Neural-network predictions for materials that may not exist (not calculations).

ML-r²SCAN run on hexagonal Ge3O (No. 182) finished: shear modulus = 35.9 GPa